Learned estimates of DFT results (not simulated directly):

- Ba4SbSe2I (I4/mmm, No. 139): ML-r2SCAN+rVV10 average electron effective mass 0.38 m_0
- CaScCuTe3(100) surface (P2_1/m, No. 11), from the bulk band edges: ML-r2SCAN+rVV10 valence band maximum below the vacuum level 4.72 eV
- Ta4SiSb2(001) surface (I4/mcm, No. 140): ML-r²SCAN E_vac − E_F 4.31 eV
- PrSeI (Pmmn, No. 59): ML-r2SCAN and r2SCAN+rVV10 low-frequency dielectric constant 10.1
- KNa11Al4F24 (P1, No. 1): ML-HSE06 high-frequency dielectric constant ε_∞ 1.86
- IrTi2Sn5(112) surface (I4/mmm, No. 139): ML-r²SCAN E_vac − E_F 4.21 eV
- CaMg2Bi2(0001) (P-3m1) deposited on CrSi2(10-10) (P6_222): ML-r2SCAN+rVV10 (remark: this method failed a lab check) work of interfacial separation 1.88 J m⁻²
- a-Hf0.92Y0.08O0.78N0.78: ML-r²SCAN (remark: a learned potential made the glass) low-frequency dielectric constant 24.6
- Ge0.34375Si0.65625/Ge0.5Si0.5 heterostructure, strained to Si0.5Ge0.5 (001): ML-HSE06 + spin-orbit coupling (remark: this method failed a lab check) conduction band discontinuity ΔE_c (positive if higher in the second layer) 0.15 eV
- In9Cu4Si2Ir2C4 (R3m, No. 160): ML-r²SCAN compression modulus 108 GPa
- Bi3Se2In(0001) surface (P-3m1, No. 164): ML-r2SCAN+rVV10 E_vac − E_F 4.28 eV
- Pd4Al13 (C2/m): ML-r²SCAN estimated bandgap energy 0.00 eV
- amorphous Sn65H12N20Si3 at 1.718 g/cm³: ML-r2SCAN+rVV10 (remark: a learned potential made the glass) modulus of elasticity 41.6 GPa
- amorphous Si43Zr35Hf15Ti7 oxide: ML-r2SCAN+rVV10 (remark: a learned potential made the glass) energy of formation -3.31 eV per atom
- Bi2Sc4S9 (P1, No. 1): ML-r2SCANh (remark: without LO-TO splitting) highest-frequency Γ mode without LO–TO splitting 364 cm^-1
- YEuSrO4 (Pbcm): ML-r²SCAN shear modulus 63 GPa
- Ba2RhRuZn6 (R-3m, No. 166): ML-r²SCAN estimated bandgap energy 0.00 eV
- Mn6Bi6Pd2Ru (P4/mmm), neutral Mn vacancy, Mn-rich: ML-r²SCAN ΔE_f 0.26 eV
- interface between amorphous Ba0.7La0.3O1.15 and monolayer MoS2: ML-r2SCAN with hybrid band edges (remark: a learned potential made the glass; this method failed a lab check) conduction band discontinuity ΔE_c (positive if higher in the insulator) 3.01 eV
- AuIn2(111) contact to monolayer antimonene: ML-r2SCAN+rVV10 unrelaxed work of adhesion 0.55 J m⁻²
- KInOS (I2_12_12_1, No. 24): ML-r²SCAN compression modulus 33.6 GPa
- Cs4V2Se7 (C2/m, No. 12), Br-on-Se substitution (Br_Se), in the growth that favours it most: ML-r2SCAN+rVV10 with HSE06 band edges (remark: further charges may be stable) formation energy ΔE_f with the Fermi level at the center of the bandgap 0.55 eV
- a-Ga12Se88 (at.%): ML-r2SCAN+rVV10 (remark: a learned potential made the glass) modulus of elasticity 15.3 GPa
- amorphous SiO2–HfO2 dielectric stack incorporating a layer of Ge–Hg–O with cation fractions of 50% Ge and 50% Hg: ML-r²SCAN (remark: a learned potential made the glass; this method failed a lab check; the HfO2 is largely crystalline) ΔV_th -0.556 V